Estimated by a model fitted to DFT

cubic La (100)/B32 LiGa (110) / ML-r2SCAN+rVV10 / work of separation W_sep: 1.7 J m⁻²
cubic PdCu3 (111)/trigonal MgO2H2 (0001) / ML-r2SCAN+rVV10 (remark: this method failed a lab check: work of separation) / work of separation W_sep: 0.5 J m⁻²
tetragonal TiSb2 (110)/rhombohedral Ti5Al2C3 (0001) / ML-r2SCAN+rVV10 / work of separation W_sep: 3.2 J m⁻²
cubic BaF2 (111)/α-SrTa2O6 (100) / ML-r2SCAN+rVV10 / work of separation W_sep: 0.7 J m⁻²